Estimated by a model fitted to DFT

L10 MnPt(001)/tetragonal TaP(001) was studied in surrogate r2SCAN+rVV10, where its work of interfacial separation equals 4.59 J m-2. orthorhombic Nb₂B₃(010)/cubic NbRuSb(110) was studied in surrogate r2SCAN+rVV10 (remark: this method failed a lab check: work of separation), where its work of interfacial separation equals 3.57 J m-2. Within surrogate r2SCAN+rVV10, cubic V₃Sb(110)/trigonal BiPO₄(101̄0) (remark: this method failed a lab check: work of separation) is found to have a work of interfacial separation of 2.57 J m-2. Within surrogate r2SCAN+rVV10, Fm-3m Pt(110) on I41md NbAs(101) is found to have a work of interfacial separation of 3.93 J m-2. Within surrogate r2SCAN+rVV10, CsCl-type NdCd(111)/cubic PbTe(111) (remark: this method failed a lab check: work of separation) is found to have a work of interfacial separation of 1.71 J m-2. Within surrogate r2SCAN+rVV10, hexagonal AlB₂(101̄2)/orthorhombic V₂B₃(010) is found to have a work of interfacial separation of 5 J m-2. orthorhombic YSi(001)/tetragonal Nb₃Si₂(100) was studied in surrogate r2SCAN+rVV10, where its work of interfacial separation equals 2.52 J m-2. Within surrogate r2SCAN+rVV10, Fm-3m Co(100) on Fm-3m SnTe(110) (remark: this method failed a lab check: work of separation) is found to have a work of interfacial separation of 2.11 J m-2. Within surrogate r2SCAN+rVV10, V(110) on Ga-ended Ti2GaC(0001) (211 MAX structure) (remark: this method has passed no lab check, and failed one on pairs that react) is found to have a work of separation (WoS) of 4.05 J m-2. Pm-3m SrTl(100) on Pbam PbZrO3(001) was studied in surrogate r2SCAN+rVV10 (remark: this method failed a lab check: work of separation), where its work of interfacial separation equals 2.05 J m-2. cubic HfRu(110)/orthorhombic ZrGe₂(010) was studied in surrogate r2SCAN+rVV10, where its work of interfacial separation equals 3.81 J m-2. hexagonal Ru₇B₃(112̄0)/AuCu3-type TmIn₃(110) was studied in surrogate r2SCAN+rVV10, where its work of interfacial separation equals 3.56 J m-2. Within surrogate r2SCAN+rVV10, cubic ScS(100)/D03 LaMg₃(110) is found to have a work of interfacial separation of 1 J m-2. Within surrogate r2SCAN+rVV10, a Pd(111)/IrO₂(100) stack (remark: this method has passed no lab check, and failed one on pairs that react) is found to have a work of separation (WoS) of 2.36 J m-2. bcc K(110)/hexagonal Tb(101̄1) was studied in surrogate r2SCAN+rVV10, where its work of interfacial separation equals 0.47 J m-2. Within surrogate r2SCAN+rVV10, hexagonal Pd₂Si(0001)/trigonal HfSe₂(0001) (remark: this method failed a lab check: work of separation) is found to have a work of interfacial separation of 0.95 J m-2. Within surrogate r2SCAN+rVV10, fcc Cu(110)/hexagonal PdTe(0001) is found to have a work of interfacial separation of 2.83 J m-2. Within surrogate r2SCAN+rVV10, orthorhombic FeAl₃Si₂(100)/orthorhombic Ba₂PdF₆(100) (remark: this method failed a lab check: work of separation) is found to have a work of interfacial separation of 1.42 J m-2. Within surrogate r2SCAN+rVV10, Pm-3m YB6(111) on Fm-3m CaF2(111) (remark: this method failed a lab check: work of separation) is found to have a work of interfacial separation of 0.77 J m-2. cubic BeSe(111)A/rhombohedral Sb₂Te₂Se(0001) was studied in surrogate r2SCAN+rVV10, where its work of interfacial separation equals 0.29 J m-2. Within surrogate r2SCAN+rVV10, cubic YH₂(110)/cubic YP(100) is found to have a work of interfacial separation of 1.17 J m-2. Within surrogate r2SCAN+rVV10, bcc Ta(110)/tetragonal HgCdTe₂(112) [zincblende (110)] (remark: this method failed a lab check: work of separation) is found to have a work of interfacial separation of 2.16 J m-2. Im-3m W(110) on F-43m BeTe(111)B was studied in surrogate r2SCAN+rVV10 (remark: this method failed a lab check: work of separation), where its work of interfacial separation equals 1.87 J m-2. I41/amd Sn(110) on C2/m Sr2Ru3O10(100) was studied in surrogate r2SCAN+rVV10, where its work of interfacial separation equals 1.68 J m-2. Within surrogate r2SCAN+rVV10, cubic Nb₃Al₂C(110)/AlB2-type YSi₂(112̄0) is found to have a work of interfacial separation of 2.68 J m-2. tetragonal Ta₅Si₃(110)/cubic YZn(110) was studied in surrogate r2SCAN+rVV10, where its work of interfacial separation equals 3.28 J m-2. Pm-3m TiRu(100) on I4/mmm PbF4(001) was studied in surrogate r2SCAN+rVV10 (remark: this method failed a lab check: work of separation), where its work of interfacial separation equals 8.01 J m-2. a NiAl(110)/HfGeO₄(001) stack was studied in surrogate r2SCAN+rVV10 (remark: this method failed a lab check: a work of adhesion's change between two substrates), where its work of separation (WoS) equals 1.24 J m-2. hexagonal Zr(101̄0)/wurtz-stannite Cu₂ZnSiS₄(110) was studied in surrogate r2SCAN+rVV10 (remark: this method failed a lab check: work of separation), where its work of interfacial separation equals 2.25 J m-2. Within surrogate r2SCAN+rVV10, hexagonal TiB₂(0001)/fcc Au(111) is found to have a work of interfacial separation of 4.7 J m-2. Within surrogate r2SCAN+rVV10, I4/mcm Ta2Si(211) on P63/mmc V2AlC(0001) is found to have a work of interfacial separation of 5.19 J m-2. cubic SrHg(100)/cubic Nb₃Sn(100) was studied in surrogate r2SCAN+rVV10, where its work of interfacial separation equals 2.14 J m-2.